## amorphous Ga–O–N (45.4 at.% Ga, 27.9 at.% O and 26.8 at.% N)
ML-r2SCAN with HSE06's shift results
remark: a learned potential made the glass; this method failed a lab check
predicted Tauc-plot optical bandgap: 2.64 eV

## amorphous Si–B–Nb–O (19.5 at.% Si, 7.7 at.% B, 6.4 at.% Nb and 66.4 at.% O)
ML-r2SCAN with HSE06's shift results
remark: a learned potential made the glass; this method failed a lab check
predicted Tauc-plot optical bandgap: 4.97 eV

## amorphous La–Y–Sr–O–N (22.9 at.% La, 15.2 at.% Y, 4.2 at.% Sr, 50.2 at.% O and 7.5 at.% N)
ML-r2SCAN with HSE06's shift results
remark: a learned potential made the glass; this method failed a lab check
predicted Tauc-plot optical bandgap: 3.24 eV

## amorphous Nb90Ge10 oxide
ML-r2SCAN with HSE06's shift results
remark: a learned potential made the glass; this method failed a lab check
predicted Tauc-plot optical bandgap: 4.19 eV

## amorphous Zr–La–O (24.9 at.% Zr, 10.2 at.% La and 65 at.% O)
ML-r2SCAN with HSE06's shift results
remark: a learned potential made the glass; this method failed a lab check
predicted Tauc-plot optical bandgap: 5.18 eV

## amorphous Lu–B–Si–O–N (20.2 at.% Lu, 15.4 at.% B, 8.3 at.% Si, 28 at.% O and 28 at.% N)
ML-r2SCAN with HSE06's shift results
remark: a learned potential made the glass; this method failed a lab check
predicted Tauc-plot optical bandgap: 4.14 eV

## amorphous Si–B–O–N (32.4 at.% Si, 2.1 at.% B, 61 at.% O and 4.6 at.% N)
ML-r2SCAN with HSE06's shift results
remark: a learned potential made the glass; this method failed a lab check
predicted Tauc-plot optical bandgap: 6.95 eV

## amorphous Hf–Si–W–O (23 at.% Hf, 8.2 at.% Si, 1.6 at.% W and 67.2 at.% O)
ML-r2SCAN with HSE06's shift results
remark: a learned potential made the glass; this method failed a lab check
predicted Tauc-plot optical bandgap: 4.75 eV

## amorphous In–Si–Zn–O (22.7 at.% In, 11.6 at.% Si, 4.2 at.% Zn and 61.5 at.% O)
ML-r2SCAN with HSE06's shift results
remark: a learned potential made the glass; this method failed a lab check
predicted Tauc-plot optical bandgap: 2.92 eV

## amorphous GeSiSe (atomic ratio Ge:Si:Se = 48:13:39)
ML-r2SCAN with HSE06's shift results
remark: a learned potential made the glass; this method failed a lab check
predicted Tauc-plot optical bandgap: 0.79 eV

## amorphous P–B–O–N (29.2 at.% P, 1.5 at.% B, 57.5 at.% O and 11.8 at.% N)
ML-r2SCAN with HSE06's shift results
remark: a learned potential made the glass; this method failed a lab check
predicted Tauc-plot optical bandgap: 6.24 eV

## amorphous GaAsTe (atomic ratio Ga:As:Te = 8:29:63)
ML-r2SCAN with HSE06's shift results
remark: a learned potential made the glass; this method failed a lab check
predicted Tauc-plot optical bandgap: 0.69 eV

## amorphous Y85Hf15 oxide
ML-r2SCAN with HSE06's shift results
remark: a learned potential made the glass; this method failed a lab check
predicted Tauc-plot optical bandgap: 5.31 eV

## amorphous Al–Si–Na–Bi–O (15.3 at.% Al, 10.4 at.% Si, 8.7 at.% Na, 7 at.% Bi and 58.6 at.% O)
ML-r2SCAN with HSE06's shift results
remark: a learned potential made the glass; this method failed a lab check
predicted Tauc-plot optical bandgap: 4.46 eV

## amorphous SiTeSe (atomic ratio Si:Te:Se = 39:50:11)
ML-r2SCAN with HSE06's shift results
remark: a learned potential made the glass; this method failed a lab check
predicted Tauc-plot optical bandgap: 1.37 eV

## amorphous Ti–Zr–Si–O–N (30.3 at.% Ti, 3.7 at.% Zr, 3.4 at.% Si, 38.2 at.% O and 24.4 at.% N)
ML-r2SCAN with HSE06's shift results
remark: a learned potential made the glass; this method failed a lab check
predicted Tauc-plot optical bandgap: 3.09 eV